To the reader: each result here is what a machine-learned model estimates the named functional would give, not a calculation or measurement. Some random noise has been added.

With the ML-HSE06 functional, the defect-pair binding energy (all species neutral, positive for attraction) for the nearest-neighbour configuration of the N_S substitutional defect and the Ni_i defect in ZnS works out to 3.1 eV.
Q: What is the ML-HSE06 pairing energy (isolated neutral defects minus neutral pair, positive if bound) for a pair of adjacent defects in monoclinic ZrO2 comprising Li substituting for Zr and the Al_Zr substitutional defect? A: about -0.52 eV.
The ML-HSE06 functional places the association energy (energy released on pairing, with all species neutral) for the nearest-neighbour pair of the Sc_i defect and the Mo_Hf substitutional defect in hafnon, HfSiO4 at 6.29 eV.
At the ML-HSE06 level, the pair binding energy for the Fe-on-Ga substitution and one C atom in an interstitial position side by side in InGaAs2 (remark: all defects neutral) is about 2.11 eV.
